Rough figures, taken from calculations and perturbed at random.

Method: approximate HSE06; property: pairing energy (isolated defects minus complex) for neutral pair from neutral constituents; structure: O on S's site next to a vacancy of S in 2H-MoS2 (P63/mmc); value: about -0.05 eV.
Applied to substitutional arsenic paired with substitutional phosphorus (AsSi–PSi) in Si-I, approximate HSE06 gives the pairing energy (isolated defects minus complex) for neutral pair from neutral constituents as 0.55 eV.
Here the pairing energy (isolated defects minus complex) for neutral pair from neutral constituents for scandium substituting for magnesium paired with scandium substituting for magnesium (ScMg–ScMg) in cubic MgO (Fm-3m, cubic) is given by approximate HSE06 as about 1.5 eV.
Note that the approximate HSE06 pairing energy (isolated defects minus complex) for neutral pair from neutral constituents for substitutional sulfur paired with substitutional antimony (SSi–SbSi) in diamond cubic Si (Fd-3m, cubic) is 0.9 eV.
For the pairing energy (isolated defects minus complex) for neutral pair from neutral constituents for indium substituting for gallium paired with a hydrogen interstitial defect (In_Ga–H_i) in zincblende GaAs, the approximate HSE06 value is -0.27 eV.
Evaluating the pairing energy (isolated defects minus complex) for neutral pair from neutral constituents for fluorine substituting for oxygen paired with a silicon vacancy (FO–VSi) in quartz (SiO2) (P3_221, trigonal) (remark: the host may rearrange around F_O(0)) with approximate HSE06 gives about 5.8 eV.
For nitrogen substituting for oxygen paired with an indium vacancy (NO–VIn) in bixbyite In2O3 (Ia-3, cubic), the approximate HSE06 pairing energy (isolated defects minus complex) for neutral pair from neutral constituents is 4.04 eV.
The entry for S on Si's site next to Sb on Si's site in diamond cubic Si (Fd-3m) records the approximate HSE06 pairing energy (isolated defects minus complex) for neutral pair from neutral constituents as 0.8 eV.
Method: approximate HSE06; property: pairing energy (isolated defects minus complex) for neutral pair from neutral constituents; structure: molybdenum substituting for indium paired with an oxygen self-interstitial (Mo_In–O_i) in bixbyite In2O3 (Ia-3, cubic); value: 2.35 eV.
Going by approximate HSE06, the pairing energy (isolated defects minus complex) for neutral pair from neutral constituents for gallium substituting for silicon paired with hafnium substituting for silicon (GaSi–HfSi) in quartz (SiO2) (P3_221, trigonal) (remark: Ga_Si–Hf_Si(0) has rearranged away from the named sites) should be about 0.7 eV.
Here the pairing energy (isolated defects minus complex) for neutral pair from neutral constituents for sulfur substituting for oxygen paired with zirconium substituting for gallium (SO–ZrGa) in β-Ga2O3 (C2/m, monoclinic) is given by approximate HSE06 as -0.24 eV.
For interstitial H next to interstitial H in h-BN (P63/mmc), we find the approximate HSE06 pairing energy (isolated defects minus complex) for neutral pair from neutral constituents to be about 3.72 eV.
